# Machine-learning estimates

- Ta₂O₅(CO₂) in P1: ML-r²SCAN orientation-averaged linear expansion coefficient α(300 K) 3.5 ppm/K
- Ga₁₂Se₁₅N₂ in R32: ML-r2SCAN, quasi-harmonic to first order r²SCAN orientation-averaged coefficient of linear thermal expansion at 300 K 8.1 ppm/K